Estimated by a model fitted to DFT

* 4H-SiC, F atom occupying a C site next to an extra, interstitial Co atom: estimated HSE06 binding energy associated with F_C(+3) + Co_i(+1) → F_C–Co_i(+4) -1.26 eV